Machine-learning estimates, not calculations

Crystal  Functional  Remark  Work of separation [J/m²]
cubic Ir (100) on a tetragonal AgAuF4 (100) substrate  ML-estimated r²SCAN+rVV10  this method failed a lab check: work of separation  2.31